Machine-learning estimates for materials that may not exist (not simulated directly)

Ca₅Si₄Sn₆Ir₄Rh₆ (P-3m1, no. 164)
functional: ML-r²SCAN
plasma frequency: 3.30 eV

SrTmSc2P9 (Imm2)
functional: ML-r²SCAN
plasma frequency: 2.35 eV

Al₅Ga₁₀Ir₃ (C2/m, no. 12)
functional: ML-r²SCAN
plasma energy in r2SCAN: 3.29 eV

YZrPt₄Al₂ (P-6m2, no. 187)
functional: ML-r²SCAN
plasma frequency: 4.34 eV